Surrogate-model predictions

WN(0001)/TmAu(111)
functional: estimated r2SCAN+rVV10
work of separation: 4.57 J/m²

AuZn(110)/Nb2AlC(10-10)
functional: estimated r2SCAN+rVV10
work of separation: 2.32 J/m²

V2MoO8(010)/SrCN2(11-20)
functional: estimated r2SCAN+rVV10
work of separation: 0.91 J/m²

Ni2Ge(001)/Ca(111)
functional: estimated r2SCAN+rVV10
work of separation: 2.77 J/m²

Ca2Ge(100)/Er2O2Se(0001)
functional: estimated r2SCAN+rVV10
work of separation: 0.84 J/m²

MoSi2(110)/t-HfO2(101)
functional: estimated r2SCAN+rVV10
remark: this method failed a lab check: work of separation
work of separation: 1.29 J/m²

Co(0001) on Sc-ended ScB2(0001) (aluminium diboride structure)
functional: estimated r2SCAN+rVV10
remark: this method has passed no lab check, and failed one on pairs that react
work of separation: 4.04 J/m²

KBiS2(11-20)/MoSe2(0001)
functional: estimated r2SCAN+rVV10
work of separation: 0.32 J/m²

Fm-3m Rh2P(110) on P4/nmm ThOS(001)
functional: estimated r2SCAN+rVV10
remark: this method failed a lab check: work of separation
work of separation: 1.21 J/m²

Hf(0001)/B-terminated ReB2(0001)
functional: estimated r2SCAN+rVV10
remark: this method has passed no lab check, and failed one on pairs that react
work of separation: 5.09 J/m²

P4/mmm TiAl(101) on Pnma SnS(100)
functional: estimated r2SCAN+rVV10
remark: this method failed a lab check: work of separation
work of separation: 1.61 J/m²

Ti2AlN(0001)/Ca3VN3(010)
functional: estimated r2SCAN+rVV10
remark: this method failed a lab check: work of separation
work of separation: 2.08 J/m²

Ti3SiC2(0001)/DyH2(111)
functional: estimated r2SCAN+rVV10
work of separation: 2.67 J/m²

Hf2Si(101)/NaTlO2(10-14)
functional: estimated r2SCAN+rVV10
remark: this method failed a lab check: work of separation
work of separation: 3.38 J/m²

PrB6(111)/RuAl(100)
functional: estimated r2SCAN+rVV10
work of separation: 4.25 J/m²

VP(10-10)/TaB(010)
functional: estimated r2SCAN+rVV10
work of separation: 4.75 J/m²

Pm-3n V3Si(100) on P63/mmc Ru(10-11)
functional: estimated r2SCAN+rVV10
work of separation: 5.72 J/m²

SrN6(001)/CaSe(100)
functional: estimated r2SCAN+rVV10
work of separation: 0.45 J/m²

Fm-3m TaN(100) on Cmcm NbB(001)
functional: estimated r2SCAN+rVV10
work of separation: 3.8 J/m²

Pm-3m Fe4N(100) on P63/mmc Ti2AlN(0001)
functional: estimated r2SCAN+rVV10
work of separation: 5.04 J/m²

Na2Te(111)/zinc-blende BN(111)B
functional: estimated r2SCAN+rVV10
work of separation: 1.29 J/m²

V(110)/LaAsTe(100)
functional: estimated r2SCAN+rVV10
remark: this method failed a lab check: work of separation
work of separation: 2.4 J/m²

Ti3Al(0001)/CuTe(001)
functional: estimated r2SCAN+rVV10
work of separation: 1.84 J/m²

Co2FeAl(111)/TiSi2(010) [Cmcm]
functional: estimated r2SCAN+rVV10
work of separation: 4.72 J/m²

Si3Ge(112) [diamond structure (110)]/MoO3(100)
functional: estimated r2SCAN+rVV10
work of separation: 1.64 J/m²

monoclinic MoO2(010)/NiS(10-11)
functional: estimated r2SCAN+rVV10
work of separation: 1.57 J/m²

Pt2Ge3(100)/Pt2Si(101)
functional: estimated r2SCAN+rVV10
work of separation: 2.63 J/m²

Ca3PN(100)/Ag2BaGeS4(001)
functional: estimated r2SCAN+rVV10
work of separation: 0.84 J/m²

Cu(111)/KBr(001)
functional: estimated r2SCAN+rVV10
remark: this method failed a lab check: a work of adhesion's change between two substrates
work of separation: 0.41 J/m²

ZrPtGe(001)/YSe(100)
functional: estimated r2SCAN+rVV10
work of separation: 2.04 J/m²

InGaAs2(100) [zincblende (110)]/InGaO3(11-20)
functional: estimated r2SCAN+rVV10
work of separation: 1.03 J/m²

ScAlN2(100) [wurtzite (11-20)]/TlF3(010)
functional: estimated r2SCAN+rVV10
work of separation: 3.11 J/m²